Machine-learning estimates, not calculations

Crystal & Space group & Case & Theory & Result \\
\hline
alpha-aluminium oxide & #167 & Y-Li pair (Y$_{\mathrm{Al}}$–Li$_{\mathrm{i}}$) & ML-HSE & complex binding energy for E$_{F}$ at the VBM (positive means attraction) -0.28 eV \\
monoclinic hafnium dioxide & - & F-N pair (F$_{\mathrm{i}}$–N$_{\mathrm{i}}$) & ML-estimated HSE & complex binding energy for F$_{\mathrm{i}}^{-}$ + N$_{\mathrm{i}}^{+}$ ⇌ (F$_{\mathrm{i}}$–N$_{\mathrm{i}}$)$^{0}$ (positive means attraction) 1.02 eV \\
4H-SiC & P63mc & Be on C's site next to interstitial Ni & ML-estimated HSE & complex binding energy for Be$_{\mathrm{C}}^{0}$ + Ni$_{\mathrm{i}}^{+}$ ⇌ (Be$_{\mathrm{C}}$–Ni$_{\mathrm{i}}$)$^{+}$ (positive means attraction) 2.11 eV \\
c-elemental silicon & - & Pd-Mn pair (Pd$_{\mathrm{Si}}$–Mn$_{\mathrm{i}}$) & estimated HSE & complex binding energy for Pd$_{\mathrm{Si}}^{0}$ + Mn$_{\mathrm{i}}^{+}$ ⇌ (Pd$_{\mathrm{Si}}$–Mn$_{\mathrm{i}}$)$^{+}$ (positive means attraction) 1.29 eV \\
cubic diamond (carbon) & - & O at a substitutional site complexed with vanadium at a substitutional site & ML-estimated HSE & complex binding energy for O$_{\mathrm{C}}^{-}$ + vanadium$_{\mathrm{C}}^{-}$ ⇌ (O$_{\mathrm{C}}$–vanadium$_{\mathrm{C}}$)$^{2-}$ (positive means attraction) 4.07 eV \\
quartz (silicon dioxide) & #154 & Be-Cu pair (Be$_{\mathrm{Si}}$–Cu$_{\mathrm{i}}$) & ML-estimated HSE & complex binding energy for neutral defects (positive means attraction) 7.4 eV \\
monoclinic gallia & - & F-Si pair (F$_{\mathrm{O}}$–Si$_{\mathrm{O}}$) & ML-HSE & complex binding energy for F$_{\mathrm{O}}^{+}$ + Si$_{\mathrm{O}}^{5+}$ ⇌ (F$_{\mathrm{O}}$–Si$_{\mathrm{O}}$)$^{6+}$ (positive means attraction) -1.08 eV \\
cubic gallium(III) arsenide & - & Cl-Se pair (Cl$_{\mathrm{As}}$–Se$_{\mathrm{As}}$) & estimated HSE & complex binding energy for E$_{F}$ at the VBM (positive means attraction) -0.48 eV \\
monoclinic ZrO2 & P21/c & interstitial Na next to interstitial O & surrogate HSE & complex binding energy for neutral defects (positive means attraction) 2.73 eV \\
alpha-stannous oxide & #129 & Be-vacancy pair (Be$_{\mathrm{Sn}}$–V$_{\mathrm{Sn}}$) & ML-estimated HSE & complex binding energy for E$_{F}$ at midgap (positive means attraction) 0.46 eV \\
ordered Hf$_{0.5}$Zr$_{0.5}$O$_{2}$ & #7 & Be-vacancy pair (Be$_{\mathrm{Hf}}$–V$_{\mathrm{Hf}}$), atomically ordered alloy & ML-estimated HSE & complex binding energy for Be$_{\mathrm{Hf}}^{2-}$ + V$_{\mathrm{Hf}}^{2-}$ ⇌ (Be$_{\mathrm{Hf}}$–V$_{\mathrm{Hf}}$)$^{4-}$ (positive means attraction) 0.53 eV \\
α-gallium(III) nitride & - & Ag-O pair (Ag$_{\mathrm{Ga}}$–O$_{\mathrm{N}}$) & ML-predicted HSE & complex binding energy for E$_{F}$ at the CBM (positive means attraction) 1.64 eV \\